Estimated by a model fitted to DFT

ML-r2SCAN+rVV10 predicts that R-3m MoB2(01-12) on Pnnm OsAs2(010) (remark: this method failed a lab check: work of separation) has a work of separation of 2.3 J/m².

ML-r2SCAN+rVV10 gives P63/mmc Nb4AlC3(0001) on Fd-3m HfW2(110) a work of separation of 4.7 J/m².